Surrogate-model predictions

film of TbZn(100) [Pm-3m] on TlAgTe(001) [Pnma]
functional: estimated r2SCAN+rVV10
remark: this method failed a lab check: work of separation
work of separation: 2.1 J m⁻²

film of Tc(10-11) [P63/mmc] on MoSe2(0001) [P63/mmc]
functional: estimated r2SCAN+rVV10
remark: this method failed a lab check: work of separation
work of separation: 1.6 J m⁻²

P4/nmm TmOI(001) on Pm-3m LaAlO3(110)
functional: estimated r2SCAN+rVV10
work of separation: 0.3 J m⁻²

film of TbAs(100) [Fm-3m] on CaMg2As2(10-11) [P-3m1]
functional: estimated r2SCAN+rVV10
remark: this method failed a lab check: work of separation
work of separation: 0.8 J m⁻²

film of Ta3S2(010) [Aem2] on Si(110) [Fd-3m]
functional: estimated r2SCAN+rVV10
remark: this method failed a lab check: work of separation
work of separation: 0.8 J m⁻²

film of LaZn5(0001) [P6/mmm] on Pt3Ge(101) [I4/mcm]
functional: estimated r2SCAN+rVV10
work of separation: 3.6 J m⁻²

film of Pt(100) [Fm-3m] on Pd(100) [Fm-3m]
functional: estimated r2SCAN+rVV10
work of separation: 4.6 J m⁻²

film of NbSe2(0001) [P63/mmc] on AlTi4N3(0001) [P63/mmc]
functional: estimated r2SCAN+rVV10
work of separation: 3.2 J m⁻²